Machine-learning estimates, not calculations

bixbyite In2O3 [Ia-3], nearest-neighbour configuration of Ti on the In sublattice and Sc at a site normally held by In
functional: estimated HSE06
remark: shallow levels aren't counted
transition level for +2/+1 relative to the VBM: 0.15 eV

monoclinic HfO2 [P21/c], complex of one Fe atom in an interstitial position and Si substituting for O at nearest-neighbour separation
functional: ML-HSE06
binding energy at E_F = the conduction band's bottom: 0.42 eV

monoclinic ZrO2, one O atom in an interstitial position in the first coordination shell of C on the Zr sublattice
functional: ML-predicted HSE06
remark: shallow levels aren't counted
transition level above valence band (+1/0): 1.41 eV

α-quartz SiO2, nearest-neighbor pair of interstitial K and interstitial H
functional: estimated HSE06
binding energy (attraction positive) for H_i(-1) + K_i(-1) → H_i–K_i(-2): -0.38 eV

monoclinic Ga2O3, cadmium atom occupying a gallium site paired with zinc replacing a gallium atom
functional: ML-HSE06
Fermi-level-dependent binding energy at the host's own trapped hole's level: 0.19 eV

α-CaF2, N on the F sublattice directly beside Ti on the Ca sublattice
functional: surrogate HSE06
energy lowering upon pairing, N_F(-1) + Ti_Ca(+2) → N_F–Ti_Ca(+1): 2.66 eV

diamond, complex of magnesium substituting for carbon and antimony at a carbon site
functional: ML-predicted HSE06
binding energy (positive if they attract) (Mg_C(-2) + Sb_C(+1) → Mg_C–Sb_C(-1)): 2.48 eV

wurtzite GaN, Te-on-N substitution immediately neighbouring the C-on-N substitution
functional: estimated HSE06
remark: shallow levels aren't counted
+1/0 charge-state transition energy above the VBM: 0.97 eV

TiO2, Pt(i) in charge state +4, anatase
functional: estimated r2SCAN
activation energy for migration: 1.99 eV

ZnTe [F-43m], Fe_Zn-V_Zn complex
functional: estimated HSE06
Fermi-level-dependent binding energy at the conduction band's bottom: 0.03 eV

α-Al2O3 [R-3c], Fe_Al substitutional defect adjacent to a single S atom replacing O
functional: surrogate HSE06
complex binding energy, Fe_Al(-2) + S_O(0) → Fe_Al–S_O(-2): 0.67 eV

diamond cubic Si, H_Si substitution paired with a K interstitial
functional: ML-estimated HSE06
remark: shallow levels aren't counted
0/-1 level relative to the VBM: 1.08 eV